1. Bi2Hf7P3Ti3 (space group P-3m1, trigonal): ML-LDA shear modulus 71 GPa
2. I4/mcm SrS2(112) on P-3m1 BaMg2Bi2(0001): ML-r2SCAN+rVV10 with HSE06 band edges valence offset (film less substrate) -1.29 eV
3. Fm-3m Pt(111) on R-3 La4Ti3O12(01-12): ML-r2SCAN+rVV10 (remark: this method failed a lab check) work of separation 1.38 J/m²
4. amorphous La-Bi-Al-O (cation ratio La:Bi:Al = 53:42:5): ML-r2SCAN+rVV10 (remark: a learned potential made the glass) density 6.97 g/cm³
5. hexagonal ZrB2 (11-20)/tetragonal Ga2AsP (001) [zincblende (100)] interface: ML-r2SCAN+rVV10 with HSE06 band edges (remark: this method failed a lab check) electron barrier 1.02 eV
6. amorphous silicon tantalum scandium oxide (Si0.61Ta0.26Sc0.13O2.065): ML-r2SCAN (remark: a learned potential made the glass) predicted gap with tail states 4.00 eV
7. double-layer Nb2AgS4: ML-r2SCAN+rVV10 (remark: this method failed a lab check) work of separation 0.406 J/m²
8. amorphous Si64La32Al4 oxynitride with 19% N: ML-r2SCAN (remark: a learned potential made the glass) static dielectric constant 11.7
9. Ag2ICl (space group I-42d): ML-HSE06 electronic permittivity 3.93
10. HfMo2 on CdTe(001): ML-r2SCAN with HSE06 band edges (remark: this method failed a lab check) electron barrier 0.45 eV
11. IrO8RbRu2 (0001) (space group P-3m1, trigonal): ML-r2SCAN surface energy 0.20 J/m2
12. Ba2CdS3 (space group Pnma): ML-r2SCAN bulk modulus 44.0 GPa
13. LiNbO3 (space group R3c, rhombohedral), lithium diffusing interstitially, ion charge: 1, path: the easiest: ML-r2SCAN on a learned potential's paths migration barrier 0.77 eV
14. amorphous tantalum lead hafnium oxide (Ta0.39Pb0.35Hf0.26O1.845): ML-r2SCAN+rVV10 (remark: a learned potential made the glass) Young's modulus 66 GPa
15. TiB2 on a c-BN (001) substrate: ML-r2SCAN with HSE06 band edges (remark: this method failed a lab check) electron barrier 2.59 eV
16. stage-1 C6Li: ML-r2SCAN phonon-limited resistivity at 300 K 4.28 μΩ cm
17. amorphous indium zinc tungsten oxide (In0.51Zn0.42W0.07O1.395): ML-r2SCAN+rVV10 (remark: a learned potential made the glass) density 6.56 g/cm³
18. Co27Fe2Nb8Si8Th3 (space group P1, triclinic): ML-r2SCAN formation energy -0.34 eV/atom
19. K0.5Na0.5Ta0.25Nb0.75O3/Sr0.5Pb0.5ZrO3 heterojunction, pseudomorphic on KNbO3(001): an ML model of a dielectric-dependent hybrid with spin–orbit coupling (remark: this method failed a lab check) electron barrier from the first layer into the second 1.87 eV
20. NOPb2ScTi3 (space group Pm, monoclinic): ML-r2SCAN formation energy -1.32 eV/atom
21. SiO2/HfO2 (amorphous, oxide dipole layer with Ce/Nb = 50/50, Ce + Nb dose: 10.9×10¹⁴ atoms/cm²): ML-r2SCAN (remark: a learned potential made the glass; this method failed a lab check; the HfO2 is largely crystalline) threshold shift -0.437 V
22. Cu alloyed with Tc (T = 400 K): ML-r2SCAN free energy of segregation to grain boundaries -0.31 eV
23. N2Ta3 (space group R-3c, rhombohedral): ML-r2SCAN bulk modulus 321 GPa
24. Bi(0001) on CaTiO3(100) (orthorhombic perovskite structure): ML-r2SCAN+rVV10 with HSE06 band edges electron barrier 0.49 eV
25. double-layer Nb2CO2: ML-r2SCAN+rVV10 (remark: this method failed a lab check) work of separation 0.402 J/m²
26. Mo4Se17VW2 (space group Cmcm, orthorhombic), neutral selenium-site vacancy (v_{Se}), Se-rich: ML-r2SCAN formation energy 2.21 eV
27. MgPtSc2O6 (space group R-3), neutral Pt vacancy, Pt-rich: ML-r2SCAN formation energy 6.42 eV
28. IrSeSn (space group P21/c, monoclinic): ML-r2SCAN formation energy -0.45 eV/atom
29. AlAs0.8125Sb0.1875/In0.3125Al0.6875As0.5625Sb0.4375 heterojunction, pseudomorphic on GaAs(001): ML-HSE06 with spin–orbit coupling (remark: this method failed a lab check) electron barrier from the first layer into the second 0.07 eV
30. Ca5OSe4 (space group I-4, tetragonal), temperature: 300: ML-r2SCAN mean lattice thermal conductivity with one isotope of each element at 300 K by the Boltzmann equation in r2SCAN 2.52 W/(m K)
31. film of cubic SrF2 (110) on SrZrO3 (100) [Pbam]: ML-r2SCAN+rVV10 (remark: this method failed a lab check) work of separation 1.01 J/m²
32. amorphous Se-Ge-Si-Ga (19 at.% Ge, 5 at.% Si and 3 at.% Ga, balance Se): ML-HSE06 (remark: a learned potential made the glass) predicted gap without tail states 2.36 eV